Estimates, from a fitted model

For each compound: ML-estimated fundamental gap [eV]; ML-estimated Debye temperature [K]; ML-estimated bulk modulus [gigapascals]; ML-estimated linear thermal expansion coefficient [10⁻⁶ K⁻¹]
ZnS0.9Se0.1: 3.36 334 76 7.3
CdTeBr: 2.17 148 23.5 21.2
OsSn0.3Sb1.7: 0.15 277 122 8.4
rubidium hafnium chloride (Rb2HfCl6): 5.25 161 14.6 34.5
KNa2As: 1.02 274 24.0 34.1
K2ZnGe3Se8: 2.31 180 20.7 19.6
Cr0.47Ga1.53O3: 3.54 576 199 7.2
AlTe6H5Cl2O: 1.75 168 15.5 24.9
TmAgTe1.8S0.2: 1.18 183 48.5 13.7
BaGeS4Hg: 3.12 200 33.8 13.1
As1.36P0.64Cd3: 0.19 194 58 13.6
FeSn2(CO)6: 3.31 265 24.6 12.6
SmV0.25P0.75O4: 3.64 456 128 6.6
La1.85Ba1.15Cu3O7.1: 1.69 389 113 14.9
Li4ZrSe4: 2.60 254 29.2 18.5
Tl0.2Rb0.8PbI3: 1.98 104 12.5 32.7
CuMnGeS4: 1.58 298 60 10.9
LiSb: 0.57 217 28.8 26.5
Cs2HgSBr2: 3.23 103 13.3 33.6
Ba3Bi1.88Sb0.12TeO9: 2.35 306 104 11.9
KTaS3: 1.12 222 34.2 21.8
AgGd2SbS6: 1.54 248 58 13.6
SnCu2SiSe4 (I-4, tetragonal): 1.56 233 53 10.1
C0.0026Si0.0234Ge0.966N0.008: 0.66 349 73 7.3